Panel (b): Nd2MgPb, room-temperature ML-estimated resistivity ρ 95 μΩ·cm.